Rough figures, taken from calculations and perturbed at random

crystal  symmetry  case  theory  remark  result
monoclinic HfO2  P21/c  S on O's site next to interstitial Li  approximate HSE06  S_O–Li_i(+5) may not be converged; a level of S_O–Li_i may be missing  binding energy (positive if they attract) (S_O(+4) + Li_i(+1) → S_O–Li_i(+5)) -0.74 eV
wurtzite GaN  P63mc  nearest-neighbor pair of a hydrogen atom at an interstitial site and a vacant nitrogen site  approximate HSE06  the atom fills the vacancy  location of ε(+2/0) above the valence band edge 2.21 eV
4H-SiC  -  complex of As replacing a Si atom and B at a C site  approximate HSE06  -  binding energy (positive if they attract) (Fermi level at the valence band's top) 0.6 eV
monoclinic ZrO2  -  Sc at a Zr site paired with a Sc_Zr substitution  approximate HSE06  the host may rearrange around Sc_Zr(+1)  binding energy when E_F lies at the host's own trapped hole's level 0.79 eV
diamond cubic Si  -  S atom occupying a Si site paired with an O atom at an interstitial site  approximate HSE06  -  ε(+2/+1) above the valence band maximum 0.33 eV
α-Al2O3  -  nearest-neighbour configuration of Zn substituting for Al and interstitial Cu  approximate HSE06  the host may rearrange around Zn_Al–Cu_i(-2); Zn_Al–Cu_i can rearrange into a lower defect  E(0/-2) − E_VBM 7.28 eV